Surrogate-model predictions

| Crystal | Theory | Remark | Work of separation W<sub>sep</sub> [J/m^2] |
|---|---|---|---|
| full-Heusler Co<sub>2</sub>FeAl(100) grown on cubic FeNi<sub>3</sub>(100) | ML-predicted r²SCAN+rVV10 | - | 4.4 |
| hexagonal HfB<sub>2</sub>(10-11) grown on trigonal Ag<sub>2</sub>F(01-11) | ML-predicted r²SCAN+rVV10 | - | 2.4 |
| Pm-3m TmAu(100) on P4/nmm ZrS(001) | ML-predicted r²SCAN+rVV10 | - | 2 |
| cubic Nb<sub>3</sub>Sn(100) grown on cubic ZrIr<sub>3</sub>(100) | ML-predicted r²SCAN+rVV10 | - | 5.3 |
| hexagonal HfB<sub>2</sub>(0001) grown on hexagonal Mo<sub>2</sub>GaC(0001) | ML-predicted r²SCAN+rVV10 | - | 6.9 |
| monoclinic NbAs<sub>2</sub>(20-1) grown on rhombohedral RbHoO<sub>2</sub>(10-11) | ML-predicted r²SCAN+rVV10 | this method failed a lab check: work of separation | 0.7 |
| tetragonal MnIr(101) grown on tetragonal TmOI(001) | ML-predicted r²SCAN+rVV10 | this method failed a lab check: work of separation | 0.7 |
| 3C-Ag(110) grown on cubic VH<sub>2</sub>(111) | ML-predicted r²SCAN+rVV10 | - | 1.6 |
| tetragonal Ta<sub>5</sub>Si<sub>3</sub>(101) grown on hexagonal Cr<sub>2</sub>AlC(0001) | ML-predicted r²SCAN+rVV10 | - | 5.2 |
| orthorhombic CrB(010) grown on orthorhombic BaCu<sub>2</sub>S<sub>2</sub>(100) | ML-predicted r²SCAN+rVV10 | this method failed a lab check: work of separation | 3 |
| SiC(110) (F-43m) grown on cubic GeTe(100) | ML-predicted r²SCAN+rVV10 | - | 1.6 |
| α-CaF<sub>2</sub>(110) grown on cubic Ge(100) | ML-predicted r²SCAN+rVV10 | - | 0.4 |
| Pnnm CuSe2(101) on I-43m Ca4Al6O13(100) | ML-predicted r²SCAN+rVV10 | this method failed a lab check: work of separation | 0.5 |
| tetragonal MnIr(101) grown on wurtzite-derived Mg<sub>2</sub>PN<sub>3</sub>(100) | ML-predicted r²SCAN+rVV10 | this method failed a lab check: work of separation | 1.7 |
| hexagonal AuSn(10-11) grown on rock-salt NbN(100) | ML-predicted r²SCAN+rVV10 | - | 1.6 |
| CsCl-type ErMg(100) grown on orthorhombic ScGe(111) | ML-predicted r²SCAN+rVV10 | - | 2.2 |
| Pd(111) on a B<sub>2</sub>O<sub>3</sub>(01−11) (trigonal boria type) substrate | ML-predicted r²SCAN+rVV10 | this method failed a lab check: a work of adhesion's change between two substrates | 0.5 |
| fcc Cu(111) grown on CsCl-type ErMg(100) | ML-predicted r²SCAN+rVV10 | - | 2.8 |
| cubic LuPd(100) grown on tetragonal ZnF<sub>2</sub>(101) | ML-predicted r²SCAN+rVV10 | this method failed a lab check: work of separation | 2.8 |
| Pd(111) on a B-terminated YB<sub>2</sub>(0001) (aluminium diboride type) substrate | ML-predicted r²SCAN+rVV10 | this method has passed no lab check, and failed one on pairs that react | 4.9 |
| F-43m InSb(111)A on Fm-3m Li2Te(111) | ML-predicted r²SCAN+rVV10 | - | 0.5 |
| cubic Nb<sub>3</sub>Sn(110) grown on cubic ScNiBi(110) | ML-predicted r²SCAN+rVV10 | this method failed a lab check: work of separation | 2.9 |
| R-3m PdCoO2(0001) on I4/mmm Ba4As2O(001) | ML-predicted r²SCAN+rVV10 | this method failed a lab check: work of separation | 2.3 |
| hexagonal Co(10-11) grown on L12 ThRh<sub>3</sub>(100) | ML-predicted r²SCAN+rVV10 | - | 4.2 |
| P42/mnm RuO2(110) on I41/amd Mo2N(001) | ML-predicted r²SCAN+rVV10 | - | 3.1 |
| R-3c LaCuO3(10-14) on F-43m ZnTe(110) | ML-predicted r²SCAN+rVV10 | this method failed a lab check: work of separation | 0.8 |
| P-4m2 InGaAs2(001) [zincblende (100)] on P4/nmm LaSF(001) | ML-predicted r²SCAN+rVV10 | - | 0.9 |
| TiO<sub>2</sub>(110) (P4<sub>2</sub>/mnm) grown on monoclinic InTaO<sub>4</sub>(010) | ML-predicted r²SCAN+rVV10 | - | 0.6 |
| Ca(111) on a MgB<sub>2</sub>(10−11) (aluminium diboride type) substrate | ML-predicted r²SCAN+rVV10 | this method has passed no lab check, and failed one on pairs that react | 1.8 |
| Fm-3m Pt(100) on Pm-3m SrTl(111) | ML-predicted r²SCAN+rVV10 | - | 3.4 |
| cubic Laves phase YRh<sub>2</sub>(100) grown on cubic Pd<sub>3</sub>Sn(100) | ML-predicted r²SCAN+rVV10 | - | 3.6 |
| Fm-3m HfB12(100) on Fd-3m HfMo2(100) | ML-predicted r²SCAN+rVV10 | - | 6.4 |